These calculated values have been blurred a little, so none is exact.

For reference, the approximate r²SCAN+rVV10 with HSE06 band edges electron barrier from the lower sheet into the upper for a bilayer with CdCl2 on top of MoSi2N4 is about 0.00 eV.
The approximate r²SCAN+rVV10 with HSE06 band edges prediction for the electron barrier from the lower sheet into the upper of BiOCl on PbI2 is about -0.65 eV.
Density functional theory with approximate r²SCAN+rVV10 with HSE06 band edges puts the electron barrier from the lower sheet into the upper for a bilayer with SbI3 on top of phosphorene at about 0.2 eV.
For a system consisting of a bilayer with PtTeS on top of MoSeS, the approximate r²SCAN+rVV10 with HSE06 band edges electron barrier from the lower sheet into the upper is -1.10 eV.
For the electron barrier from the lower sheet into the upper for a bilayer with SnSe on top of BiOI (remark: unreliable, as it has next to no gap), the approximate r²SCAN+rVV10 with HSE06 band edges value is 1.72 eV.
Our approximate r²SCAN+rVV10 with HSE06 band edges estimate of the electron barrier from the lower sheet into the upper for a bilayer with BiOBr on top of Sb2Te2Se is -0.7 eV.
Here the electron barrier from the lower sheet into the upper for BiTeBr on MoTe2 (remark: unreliable, as it has next to no gap) is given by approximate r²SCAN+rVV10 with HSE06 band edges as -1.66 eV.
The electron barrier from the lower sheet into the upper obtained with approximate r²SCAN+rVV10 with HSE06 band edges for a bilayer with In2Se3-oct on top of MoO3 (remark: unreliable, as it has next to no gap) is 0.91 eV.
This section concerns PdS2 on SnSe2, whose electron barrier from the lower sheet into the upper in approximate r²SCAN+rVV10 with HSE06 band edges is 1.4 eV.
Checked the approximate r²SCAN+rVV10 with HSE06 band edges electron barrier from the lower sheet into the upper for a bilayer with PtTeSe on top of WTeS and got -0.62 eV.
For a bilayer with LaOI on top of HfS2, the approximate r²SCAN+rVV10 with HSE06 band edges electron barrier from the lower sheet into the upper is about 2.6 eV.
Note that the approximate r²SCAN+rVV10 with HSE06 band edges electron barrier from the lower sheet into the upper for a bilayer with In2Se3-tet on top of MgPSe3 is 0.09 eV.
